A machine-learned model estimated all of the following values to approximate the stated functional; they are not calculations or measurements. Some random noise has been added.

Our surrogate r2SCAN estimate of the impurity-modified work of separation for an overlayer of Au(111) on CoSi(110) with an amount of H equivalent to 0.64 ML at the buried interface (remark: not checked against measurements) is about 1.0 J/m².
The predicted binding energy E_b (neutral defects, > 0 is attractive) for a Taᵢ-Pt_Si pair in diamond cubic Si, using surrogate HSE06, is 1.87 eV.
We report the surrogate r2SCAN dopant segregation energy for an interstitial Na atom at the Ge(110) face beneath a layer of VSi2 (remark: an idealized interface) as -1.7 eV.
The value we adopt for the surrogate r2SCAN segregation energy per dopant atom of an interstitial Co atom at the Ti0.8B0.2O1.63N0.18/SiGe(100) interface (remark: an idealized interface; a learned potential made the glass) is -0.51 eV.
Surrogate HSE06 puts the pair binding energy (neutral pair from neutral constituents, isolated defects minus complex) for the Na–P complex (Na_Ge–P_Si) in zinc-blende SiGe (compositionally ordered alloy) at about 1.9 eV.
For an interstitial Ru atom at the plane of contact between Hf2Ga and SiGe(100) (remark: an idealized interface), the best-site segregation energy at the surrogate r2SCAN level of theory is -2.2 eV.
With exchange and correlation described by surrogate r2SCAN, the segregation energy (final minus initial energy as the dopant leaves the semiconductor interior for the best interface site) for interstitial Mo at the interface between LaSi (FeB type) and Ge(110) (remark: an idealized interface) is -3.6 eV.
For TaGe2 (CrSi2 type) on Ge(111) with the In-on-Ge substitution at the interface (remark: an idealized interface), surrogate r2SCAN gives the minimum segregation energy (interface minus semiconductor interior, at the most favourable site) as -1.0 eV.
Our surrogate HSE06 estimate of the cluster binding energy (isolated neutral vacancy and dopants minus the neutral cluster) for a dopant-vacancy complex of composition As3SV in diamond cubic Si (Fd3̄m) is 8.0 eV.
Our surrogate r²SCAN+rVV10 estimate of the relaxed work of adhesion for Au(111) on O-ended PdCoO2(0001) with S impurities at 1.3e15 cm⁻² where the two meet (remark: this method has passed no lab check, and failed one on pairs that react) is 0.6 J/m².
Density functional theory with surrogate r²SCAN+rVV10 puts the work of separation (relaxed separated slabs minus the joined interface, per unit area, with the impurity on its preferred side) for a layer of Au(111) on a substrate of BaWO4(001) with 11.6 atoms of S per square nanometre sandwiched between them (remark: this method failed a lab check: a work of adhesion's change between two substrates) at about 0.39 J/m².
Here the binding energy (positive if they attract) (between neutral defects) for the bromine–fluorine complex (Br<sub>O</sub>–F<sub>O</sub>) in ferroelectric orthorhombic HfO<sub>2</sub> is given by surrogate HSE06 as 0.1 eV.
For Nbᵢ–Se(P) in 3C-GaP, the binding energy (positive if they attract) (between neutral defects) expected from surrogate HSE06 is 0.07 eV.
According to surrogate HSE06, the binding energy for a complex of a single Sc adatom and a vacant W site at nearest-neighbour separation in monolayer WSe2 (remark: all defects neutral) equals 5.6 eV.
The surrogate r2SCAN number for the dopant segregation energy (positive if the dopant prefers the semiconductor interior to every interface site) of the Mg/Ge(100) interface with interstitial Ta (remark: an idealized interface) is -2.3 eV.
In the surrogate HSE06 description of the complex formed when one Cl atom in an interstitial position joins a dopant-vacancy complex of composition Ge3V in diamond cubic Si, the interstitial detachment energy (cost of moving the added interstitial far from the cluster, all species neutral) is 3.67 eV.
